These calculated values have been blurred a little, so none is exact

Compound, Space group, System, Method, Remark, Result
monoclinic HfO2, -, C_O-Zr_Hf complex, approximate HSE06, -, transition level above valence band (+1/-2) 3.07 eV
HfZrO4, Pc, "complex of an Al_Hf substitution and a W atom occupying a Hf site, an ordered alloy", approximate HSE06, -, +1/0 ionization level above the VBM 3.3 eV
α-Al2O3, -, single Al vacancy next to the La-on-Al substitution, approximate HSE06, La_Al–v_Al(-3) may not be converged; La_Al–v_Al can rearrange into a lower defect, transition level above valence band (-1/-3) 2.83 eV
monoclinic ZrO2, P21/c, Y on Zr's site next to Y on Zr's site, approximate HSE06, the host may rearrange around Y_Zr–Y_Zr(+2); the host may rearrange around Y_Zr–Y_Zr(+1), thermodynamic charge transition level (+2/+1) from the valence band 0.15 eV